Surrogate-model predictions

ML-predicted r2SCAN+rVV10 predicts that the VP(10-10)/CoB(110) interface has a work of separation W_sep of 3.87 J/m^2. ML-predicted r2SCAN+rVV10 predicts that the NbB2(10-11)/Si2N2O(010) interface (remark: this method failed a lab check: work of separation) has a work of separation W_sep of 1.83 J/m^2. ML-predicted r2SCAN+rVV10 gives Be(0001) deposited on WB(112) (remark: this method has passed no lab check, and failed one on pairs that react) a work of separation W_sep of 3.51 J/m^2. ML-predicted r2SCAN+rVV10 predicts that the Ni3P(110)/NbAu2(11-20) interface has a work of separation W_sep of 3.17 J/m^2. ML-predicted r2SCAN+rVV10 predicts that the ZrB12(110)/CuSe2(010) interface has a work of separation W_sep of 1.99 J/m^2. ML-predicted r2SCAN+rVV10 gives the Cr3C(001)/Cs2S(101) interface (remark: this method failed a lab check: work of separation) a work of separation W_sep of 1.13 J/m^2. ML-predicted r2SCAN+rVV10 predicts that Pm-3m LiTl(100) on Pm-3n Nb3Te(100) has a work of separation W_sep of 2.1 J/m^2. ML-predicted r2SCAN+rVV10 gives the CaMg2As2(10-11)/SrZn2As2(10-11) interface a work of separation W_sep of 1.28 J/m^2. ML-predicted r2SCAN+rVV10 predicts that Pt3Sn(111) on ThO2(110) (fluorite structure) (remark: this method failed a lab check: a work of adhesion's change between two substrates) has a work of separation W_sep of 1.13 J/m^2. ML-predicted r2SCAN+rVV10 gives the CrN(100)/KAuO2(010) interface a work of separation W_sep of 0.42 J/m^2. ML-predicted r2SCAN+rVV10 gives the NiSi(111)/CuTe(001) interface a work of separation W_sep of 1.21 J/m^2. ML-predicted r2SCAN+rVV10 predicts that C2/m Zn2V2O7(110) on I4/mcm SrS2(112) has a work of separation W_sep of 0.86 J/m^2.